ML estimates for possibly hypothetical materials (not first-principles results)

[ML-r²SCAN+rVV10 with HSE06 band edges] F-43m GaSb(110) on C2/m Ga2O3(100): valence band offset of GaSb with respect to Ga2O3 = 3.3 eV
[ML-r²SCAN+rVV10 with HSE06 band edges] rhombohedral NdAlO3(11-20) covered by antiperovskite Na3OCl(100) (remark: 4f levels left out): valence band offset of Na3OCl with respect to NdAlO3 = 0.7 eV
[ML-r²SCAN+rVV10 with HSE06 band edges] cubic Rb2TeCl6(111) covered by hexagonal Si3N4(10-10): valence band offset of Si3N4 with respect to Rb2TeCl6 = 0.6 eV
[ML-r²SCAN+rVV10 with HSE06 band edges] orthorhombic Sb2Se3(100) covered by tetragonal CaMoO4(001), lattice match 2: valence band offset of CaMoO4 with respect to Sb2Se3 = -2.8 eV
[ML-r²SCAN+rVV10 with HSE06 band edges] cubic RuSi(100) covered by rhombohedral LaAlO3(11-20): valence band offset of LaAlO3 with respect to RuSi = -3.4 eV
[ML-r²SCAN+rVV10 with HSE06 band edges] monoclinic AlWO4(20-1) covered by tetragonal MnO2(110): valence band offset of MnO2 with respect to AlWO4 = -0.2 eV
[ML-r²SCAN+rVV10 with HSE06 band edges] cubic SrTe(100) covered by tetragonal PbTiO3(100): valence band offset of PbTiO3 with respect to SrTe = -2.0 eV
[ML-r²SCAN+rVV10 with HSE06 band edges] rhombohedral Cs2O(10-14) covered by cubic CsPbF3(110): valence band offset of CsPbF3 with respect to Cs2O = -1.0 eV
[ML-r²SCAN+rVV10 with HSE06 band edges] monoclinic Zn3Mo2O9(001) covered by hexagonal AlN(11-20): valence band offset of AlN with respect to Zn3Mo2O9 = 0.8 eV
[ML-r²SCAN+rVV10 with HSE06 band edges] hexagonal WS2(0001) covered by hexagonal GaN(10-10): valence band offset of GaN with respect to WS2 = -0.9 eV
[ML-r²SCAN+rVV10 with HSE06 band edges] spinel MgSc2S4(110) covered by rhombohedral KErTe2(10-14) (remark: 4f levels left out): valence band offset of KErTe2 with respect to MgSc2S4 = 1.8 eV
[ML-r²SCAN+rVV10 with HSE06 band edges] P4bm Ba2TiSi2O8(100) on R-3c Ga2O3(0001): valence band offset of Ba2TiSi2O8 with respect to Ga2O3 = -0.5 eV
[ML-r²SCAN+rVV10 with HSE06 band edges] monoclinic Mg3P2O8(011) covered by pyrochlore La2Sn2O7(100): valence band offset of La2Sn2O7 with respect to Mg3P2O8 = 1.1 eV
[ML-r²SCAN+rVV10 with HSE06 band edges] cubic BaSnO3(110) covered by rhombohedral Sb2Te3(0001): valence band offset of Sb2Te3 with respect to BaSnO3 = 2.5 eV
[ML-r²SCAN+rVV10 with HSE06 band edges] wurtzite-derived Zn2PN3(100) covered by cubic Si(111): valence band offset of Si with respect to Zn2PN3 = 2.1 eV
[ML-r²SCAN+rVV10 with HSE06 band edges] SiO2(101) [I-42d] covered by trigonal La2O3(0001): valence band offset of La2O3 with respect to SiO2 = 2.2 eV
[ML-r²SCAN+rVV10 with HSE06 band edges] cubic KMgF3(100) covered by tetragonal CuInS2(101): valence band offset of CuInS2 with respect to KMgF3 = 4.1 eV
[ML-r²SCAN+rVV10 with HSE06 band edges] zinc-blende AlSb(110) covered by rhombohedral CuAlO2(01-12): valence band offset of CuAlO2 with respect to AlSb = -1.6 eV
[ML-r²SCAN+rVV10 with HSE06 band edges] cubic ErNiSb(100) covered by cubic SrS(100) (remark: 4f levels left out): valence band offset of SrS with respect to ErNiSb = -3.0 eV
[ML-r²SCAN+rVV10 with HSE06 band edges] cubic ZrO2(110) covered by cubic Tl2PtCl6(110): valence band offset of Tl2PtCl6 with respect to ZrO2 = -0.5 eV
[ML-r²SCAN+rVV10 with HSE06 band edges] R-3m AgInO2(01-12) on Pnma SrCaSn(001): valence band offset of AgInO2 with respect to SrCaSn = -2.0 eV
[ML-r²SCAN+rVV10 with HSE06 band edges] cubic MgS(100) covered by cubic RuSi(100): valence band offset of RuSi with respect to MgS = 1.8 eV
[ML-r²SCAN+rVV10 with HSE06 band edges] C2/c LaNbO4(22-1) on Fd-3m Si(100): valence band offset of LaNbO4 with respect to Si = -3.9 eV
[ML-r²SCAN+rVV10 with HSE06 band edges] tetragonal Bi2O2Se(101) covered by trigonal Te(10-10): valence band offset of Te with respect to Bi2O2Se = 0.5 eV
[ML-r²SCAN+rVV10 with HSE06 band edges] zircon-type ZrSiO4(110) covered by cubic CdSe(100): valence band offset of CdSe with respect to ZrSiO4 = 3.8 eV
[ML-r²SCAN+rVV10 with HSE06 band edges] cubic Ca3BiN(110) covered by cubic SnTe(100), lattice match 3: valence band offset of SnTe with respect to Ca3BiN = -0.6 eV
[ML-r²SCAN+rVV10 with HSE06 band edges] P-3m1 Mg3Nb6O11(01-12) on Cmc21 Bi2SiO5(110), fit 2: valence band offset of Mg3Nb6O11 with respect to Bi2SiO5 = 2.9 eV
[ML-r²SCAN+rVV10 with HSE06 band edges] triclinic HfZrO4(001) [baddeleyite (001)] covered by monoclinic Ga2O3(100): valence band offset of Ga2O3 with respect to HfZrO4 = -0.2 eV
[ML-r²SCAN+rVV10 with HSE06 band edges] P41212 SiO2(101) on P63/mmc MoTe2(0001): valence band offset of SiO2 with respect to MoTe2 = -4.0 eV
[ML-r²SCAN+rVV10 with HSE06 band edges] tetragonal NbO2(100) covered by cubic MgSe2(110): valence band offset of MgSe2 with respect to NbO2 = -0.4 eV
[ML-r²SCAN+rVV10 with HSE06 band edges] P-62m CaP(10-10) on Fd-3m Si(111), fit 3: valence band offset of CaP with respect to Si = 0.0 eV
[ML-r²SCAN+rVV10 with HSE06 band edges] orthorhombic SrCaGe(100) covered by orthorhombic TcP3(100): valence band offset of TcP3 with respect to SrCaGe = -0.3 eV